Estimates, from a fitted model

Just to confirm, the room-temperature ML-estimated coefficient of thermal conductivity of BaNiB2O5 (Pbca, orthorhombic) is 5.2 W/(m K).
RT ML-estimated lattice part of the thermal conductivity of Sr5La2Sb6 (Pbam, orthorhombic): 1.27 W/(m K)
InAgSe1.5S0.5's ML-estimated band gap E_g is 1.5 eV.
# room-temperature ML-estimated heat conductivity for Na5AlSi2
value = '0.0244 W/(cm K)'
Per our discussion, Ca4YP3O10 has an ML-estimated static dielectric constant of 10.6.
The ML-estimated band gap of Na2AlGaTe4 is of order 1.32 eV.
In contrast, PbS2 has an ML-estimated shear modulus of 23.8 GPa.
The tabulated ML-estimated high-frequency dielectric constant of K0.25Na0.75I is 2.89.